Approximate values from a learned model for real and hypothetical materials (not first-principles results):

At the ML-r2SCAN level, Y₃Al₄SnAuS₁₂ in P3m1 (at 300 K) shows an isotopically pure lattice thermal conductivity of 1.7 W/(m K).
According to ML-r2SCAN, Zr₂SnO₅ in P-1 has a mean lattice thermal conductivity with one isotope of each element at 300 K by the Boltzmann equation in r2SCAN of 2.9 W/(m K).
At the ML-r2SCAN level, Al4GeO8 in C2/m shows a mean lattice thermal conductivity with one isotope of each element at 300 K by the Boltzmann equation in r2SCAN of 28 W/(m K).
At the ML-r2SCAN level, NaLaO2 in R-3m (at 300 K) shows an isotopically pure lattice thermal conductivity of 4 W/(m K).